Surrogate-model predictions for known or invented materials (not calculations)

the B impurity in Ti at T = 850 K was studied in ML-r2SCAN, where its free energy of segregation to grain boundaries equals -0.33 eV.
Cl solute in hcp Co at 400 K was studied in ML-r2SCAN, where its free energy of segregation to grain boundaries equals -1.13 eV.
Within ML-r2SCAN, the Cl impurity in Al at T = 750 K is found to have a free energy of segregation to grain boundaries of -1.40 eV.
Cd in Pt at 800 K was studied in ML-r2SCAN, where its free energy of segregation to grain boundaries equals -0.19 eV.
the Ti impurity in Rh at T = 650 K was studied in ML-r2SCAN, where its free energy of segregation to grain boundaries equals -0.16 eV.
O in Ir at 600 K was studied in ML-r2SCAN, where its free energy of segregation to grain boundaries equals -1.40 eV.
Within ML-r2SCAN, Tl in Ag at 400 K is found to have a free energy of segregation to grain boundaries of -0.28 eV.
Within ML-r2SCAN, B in hcp Co at 900 K is found to have a free energy of segregation to grain boundaries of -1.26 eV.
Within ML-r2SCAN, the O impurity in Co at T = 600 K is found to have a free energy of segregation to grain boundaries of -1.03 eV.
Within ML-r2SCAN, the O impurity in Ni at T = 550 K is found to have a free energy of segregation to grain boundaries of -1.32 eV.
Within ML-r2SCAN, V in Ti at 450 K is found to have a free energy of segregation to grain boundaries of -0.23 eV.
the Zn impurity in W at T = 400 K was studied in ML-r2SCAN, where its free energy of segregation to grain boundaries equals -0.93 eV.
Nb in Al at 900 K was studied in ML-r2SCAN, where its free energy of segregation to grain boundaries equals -0.36 eV.
the Zr impurity in Al at T = 900 K was studied in ML-r2SCAN, where its free energy of segregation to grain boundaries equals -0.42 eV.
the Pd impurity in Rh at T = 700 K was studied in ML-r2SCAN, where its free energy of segregation to grain boundaries equals -0.24 eV.
the I impurity in Cu at T = 400 K was studied in ML-r2SCAN, where its free energy of segregation to grain boundaries equals -1.32 eV.